Surrogate-model predictions

Fm-3m AgBr(100) on R-3m Ba3Nb2O8(01-12) by ML-r2SCAN+rVV10 => work of separation W_sep 0.56 J m⁻²
Pnma ScAlO3(110) on R-3 MnTiO3(0001) by ML-r2SCAN+rVV10 => work of separation W_sep 1.96 J m⁻²
Pt3Si(110) (C2/m)/Ag2F(10-10) (P-3m1) interface by ML-r2SCAN+rVV10 => work of separation W_sep 2.04 J m⁻²
ThRh3(110) (Pm-3m)/CoGa(110) (Pm-3m) interface by ML-r2SCAN+rVV10 => work of separation W_sep 4.24 J m⁻²
Pnma CaSnO3(010) on I-42d ZnGeP2(100) by ML-r2SCAN+rVV10 => work of separation W_sep 1.41 J m⁻²
I4/mmm TiAl3(101) on Pnma Mg2SiO4(100) by ML-r2SCAN+rVV10 (remark: this method failed a lab check: work of separation) => work of separation W_sep 1.25 J m⁻²
GeS(100) (Pnma)/RbTbSe2(10-14) (R-3m) interface by ML-r2SCAN+rVV10 => work of separation W_sep 0.45 J m⁻²
Im-3m W(100) on P42/mnm MgSb2O6(100) by ML-r2SCAN+rVV10 (remark: this method failed a lab check: work of separation) => work of separation W_sep 4.09 J m⁻²
MoTe2(001) (P21/m)/YGe(001) (Cmcm) interface by ML-r2SCAN+rVV10 => work of separation W_sep 0.86 J m⁻²
Mo(110) on NaF(110) (rock salt structure) by ML-r2SCAN+rVV10 (remark: this method failed a lab check: a work of adhesion's change between two substrates) => work of separation W_sep 0.63 J m⁻²
Cu3Au(111) (Pm-3m)/Mo(110) (Im-3m) interface by ML-r2SCAN+rVV10 => work of separation W_sep 3.82 J m⁻²
Ta5Ge3(101) (I4/mcm)/Mo5Si3(101) (I4/mcm) interface by ML-r2SCAN+rVV10 => work of separation W_sep 5.6 J m⁻²
NbSe2(0001) (P63/mmc)/AgScSe2(10-12) (P-3m1) interface by ML-r2SCAN+rVV10 (remark: this method failed a lab check: work of separation) => work of separation W_sep 0.43 J m⁻²
CoGe2(111) (Cmce)/CdS(110) (F-43m) interface by ML-r2SCAN+rVV10 (remark: this method failed a lab check: work of separation) => work of separation W_sep 1.07 J m⁻²
Co2MnGe(110) (Fm-3m)/GdScO3(001) (Pnma) interface by ML-r2SCAN+rVV10 (remark: this method failed a lab check: work of separation) => work of separation W_sep 2.1 J m⁻²
Fm-3m KCl(100) on I4/mmm SrO2(001) by ML-r2SCAN+rVV10 => work of separation W_sep 0.33 J m⁻²